Output of a DFT surrogate for real and hypothetical materials (not first-principles results):

Ga0.375Al0.625As/Ga0.625In0.375P heterojunction on a (110) GaAs substrate
functional: ML-HSE06 with spin–orbit coupling
remark: this method failed a lab check
valence band offset (Al0.625Ga0.375As relative to In0.375Ga0.625P): 0.11 eV

VBiO4 (I41/a, tetragonal), neutral v_O defect, O-rich limit
functional: ML-r2SCAN meta-GGA
formation enthalpy: 4.08 eV

Sr0.5Ba0.5TiO3/NaSbO3 heterojunction on a (001) AgNbO3 substrate
functional: an ML model of a dielectric-dependent hybrid with spin–orbit coupling
remark: this method failed a lab check
conduction band offset (NaSbO3 relative to Ba0.5Sr0.5TiO3): -1.17 eV

AgPt4Ga2 (Cc)
functional: ML-r2SCAN meta-GGA
formation enthalpy: -0.43 eV/atom

Cd0.5Hg0.5S/Zn0.8125Cd0.1875S0.4375Te0.5625 heterojunction on a (110) GaAs0.8125Sb0.1875 substrate
functional: ML-HSE06 with spin–orbit coupling
remark: this method failed a lab check
valence band offset (Hg0.5Cd0.5S relative to Zn0.8125Cd0.1875S0.4375Te0.5625): -0.61 eV

ThZn2Ga9 (R-3m)
functional: ML-r2SCAN meta-GGA
estimated VBM–CBM gap: 0.00 eV

Hg2BTe2Br (Cmc21, orthorhombic), V_Hg defect, in the growth limit that most favours this defect
functional: ML-r²SCAN+rVV10 with HSE06 band edges
remark: further charges may be stable
formation energy for EF in the middle of the band gap: 0.65 eV

BaAlSbAu3Se5 (Pm)
functional: ML-r²SCAN+rVV10
formation enthalpy: -0.68 eV/atom

Pb3O4 (100) [Pbam]/CaSnO3 (001) [Pnma] junction
functional: ML-r²SCAN+rVV10 with HSE06 band edges
valence band offset (Pb3O4 relative to CaSnO3): 1.50 eV

Ba3Sc2H2O5 (I4/mmm), (001) surface
functional: ML-r2SCAN meta-GGA
IP: 3.69 eV

NbN (100)/MoSi2N4 monolayer contact
functional: ML-r²SCAN+rVV10 with HSE06 band edges
remark: this method failed a lab check
Schottky barrier to the conduction band: -0.15 eV

Sr2In2O5 (100) [Ima2]/LaYO3 (001) [Pnma] junction
functional: ML-r²SCAN+rVV10 with HSE06 band edges
valence band offset (Sr2In2O5 relative to LaYO3): 1.27 eV

TaZrLuN4 (Cmc21, orthorhombic)
functional: ML-TASK
estimated VBM–CBM gap: 0.64 eV

amorphous Si0.67Na0.13La0.1Ca0.1O1.655
functional: ML-r2SCAN meta-GGA
remark: a learned potential made the glass
static relative permittivity εr: 7.09

La5Ni2Cu5 (C2/m)
functional: ML-r2SCAN meta-GGA
Drude plasma energy ħΩ_p: 2.90 eV

BN (110) [F-43m]/Bi2Te2Se (0001) [R-3m] junction
functional: ML-r²SCAN+rVV10 with HSE06 band edges
valence band offset (BN relative to Bi2Te2Se): -2.58 eV

Pd (110)/TiS3 monolayer contact
functional: ML-r²SCAN+rVV10 with HSE06 band edges
remark: this method failed a lab check
Schottky barrier to the conduction band: 0.35 eV

KN3O4 (P21/c, monoclinic)
functional: ML-r2SCAN meta-GGA
εs: 4.66

In2Tc2O7 (Fd-3m)
functional: ML-r²SCAN and HSE06
εs: 25.8

Cmc21 Bi2SiO5(100) on R3m MoS2(0001)
functional: ML-r²SCAN+rVV10 with HSE06 band edges
valence band offset (Bi2SiO5 relative to MoS2): -2.00 eV

OsIn3Br5Cl12 (Pm, monoclinic)
functional: ML-HSE06 hybrid DFT
estimated VBM–CBM gap: 1.29 eV

NbNa3O4 (I-43m, cubic), migration of the Na vacancy, ion charge: 1, path: the easiest
functional: ML-r²SCAN on a learned potential's paths
migration barrier: 0.48 eV

BeZn3S4 (I-42m, tetragonal), Be_i migration, ion charge: 2, path: the easiest
functional: ML-r²SCAN on a learned potential's paths
migration barrier: 1.01 eV

sulfur in platinum at 450 K
functional: ML-r2SCAN meta-GGA
Gibbs free energy of grain boundary segregation: -1.27 eV